Machine-learning estimates, not calculations

Fm-3m BaSe(100) on R-3m BaSiF6(11-20)
functional: estimated r2SCAN+rVV10
work of separation: 0.3 J/m²

hexagonal scandium diboride (11-20)/cubic LuRh2 (111) interface
functional: estimated r2SCAN+rVV10
work of separation: 4.3 J/m²

tetragonal ditantalum silicide (101)/orthorhombic Ti6Ge5 (011) interface
functional: estimated r2SCAN+rVV10
work of separation: 3.9 J/m²

monoclinic niobium diantimonide (001)/hexagonal titanium (0001) interface
functional: estimated r2SCAN+rVV10
work of separation: 3.7 J/m²